Pbam Ti9Se2(010) on P4/nmm BaHBr(001) | ML-r²SCAN+rVV10 (remark: this method failed a lab check) | interface separation energy: 0.49 J/m2
Ni2Ge(001) [Pnma] on a CaAgP(10-10) [P-62m] substrate | ML-r²SCAN+rVV10 (remark: this method failed a lab check) | interface separation energy: 2.59 J/m2
Ti2O(10-10) [P-3m1] on an AlB2(0001) [P6/mmm] substrate | ML-r²SCAN+rVV10 (remark: this method failed a lab check) | interface separation energy: 5.17 J/m2
MoP(10-10) [P-6m2] on a ZrS(001) [P4/nmm] substrate | ML-r²SCAN+rVV10 (remark: this method failed a lab check) | interface separation energy: 1.28 J/m2
ScPt3(100) [Pm-3m] on a Si(100) [Fd-3m] substrate | ML-r²SCAN+rVV10 (remark: this method failed a lab check) | interface separation energy: 4.50 J/m2
Ti2AlC(0001) [P63/mmc] on an Ag3Sn(100) [Pmmn] substrate | ML-r²SCAN+rVV10 (remark: this method failed a lab check) | interface separation energy: 3.41 J/m2
BaTiO3(100) [Amm2] on a PbSe(111) [Fm-3m] substrate | ML-r²SCAN+rVV10 (remark: this method failed a lab check) | interface separation energy: 0.53 J/m2
Pnma Pt2Ge3(100) on I41/a SrWO4(001) | ML-r²SCAN+rVV10 (remark: this method failed a lab check) | interface separation energy: 0.64 J/m2
AlSb(110) [F-43m] on a ZrS2(0001) [P-3m1] substrate | ML-r²SCAN+rVV10 (remark: this method failed a lab check) | interface separation energy: 0.22 J/m2
Sr3BiN(110) [Pm-3m] on a GaP(110) [F-43m] substrate | ML-r²SCAN+rVV10 (remark: this method failed a lab check) | interface separation energy: 0.62 J/m2
W2B(211) [I4/mcm] on a ZrN(100) [Fm-3m] substrate | ML-r²SCAN+rVV10 (remark: this method failed a lab check) | interface separation energy: 3.04 J/m2
PrH2(110) [Fm-3m] on a BaAl2O4(0001) [P6322] substrate | ML-r²SCAN+rVV10 (remark: this method failed a lab check) | interface separation energy: 1.73 J/m2
Bi3Se4(0001) [R-3m] on a GeTe(111) [Fm-3m] substrate | ML-r²SCAN+rVV10 (remark: this method failed a lab check) | interface separation energy: 0.38 J/m2
ScPt3(111) [Pm-3m] on a Ba2OTe(001) [P4/nmm] substrate | ML-r²SCAN+rVV10 (remark: this method failed a lab check) | interface separation energy: 1.06 J/m2
WN(0001) [P-6m2] on a BaF2(111) [Fm-3m] substrate | ML-r²SCAN+rVV10 (remark: this method failed a lab check) | interface separation energy: 0.97 J/m2
Pm-3m MgAg(110) on F-43m CuI(111)A, fit 2 | ML-r²SCAN+rVV10 (remark: this method failed a lab check) | interface separation energy: 0.85 J/m2
KYS2(10-14) [R-3m] on a TaN(100) [Fm-3m] substrate | ML-r²SCAN+rVV10 (remark: this method failed a lab check) | interface separation energy: 0.92 J/m2
F-43m CdS(110) on P63mc InN(10-10) | ML-r²SCAN+rVV10 (remark: this method failed a lab check) | interface separation energy: 1.05 J/m2
Co2AlSi2(0001) [P-3m1] on a HfS2(0001) [P-3m1] substrate | ML-r²SCAN+rVV10 (remark: this method failed a lab check) | interface separation energy: 0.48 J/m2
BaMg2As2(10-11) [P-3m1] on a SbOCl(001) [P4/nmm] substrate | ML-r²SCAN+rVV10 (remark: this method failed a lab check) | interface separation energy: 0.34 J/m2
Sb2Se3(100) [Pnma] on an AlGaN2(010) [Pmc21] [wurtzite (10-10)] substrate, coincidence cell 3 | ML-r²SCAN+rVV10 (remark: this method failed a lab check) | interface separation energy: 0.67 J/m2
MoS2(0001) [P63/mmc] on an InN(10-10) [P63mc] substrate | ML-r²SCAN+rVV10 (remark: this method failed a lab check) | interface separation energy: 0.50 J/m2
AgCl(100) [Fm-3m] on a ZnIn2Te4(100) [I-4] substrate | ML-r²SCAN+rVV10 (remark: this method failed a lab check) | interface separation energy: 0.32 J/m2
W(111) [Im-3m] on a HfGe2(021) [Cmcm] substrate | ML-r²SCAN+rVV10 (remark: this method failed a lab check) | interface separation energy: 3.87 J/m2